Q: What does ML-DFT-r2SCAN give for CaZrSi2O7 (space group C2)?
A: The isotopically pure average lattice thermal conductivity at 300 K (r2SCAN, BTE) is 3.20 W/m-K.

Task: estimate the ML-r²SCAN with HSE06 band edges result for NbGa3 on α-Ga2O3(0001) (remark: this method failed a lab check).
Answer: Schottky barrier to the conduction band 0.96 eV